CaPd$_3$Sn$_2$ (space group P6/mmm); ML-HSE; estimated band gap: 0.00 eV
Rh$_4$Zr$_3$Te$_4$ (space group P$\bar{4}$3m); ML-HSE; estimated band gap: 1.53 eV
KNa2PrMg3H12 (space group P-1); ML-HSE (remark: 4f levels left out); estimated band gap: 3.61 eV
Cs$_2$RaHg$_2$Mo$_2$O$_{10}$ (space group I23); ML-HSE; estimated band gap: 3.87 eV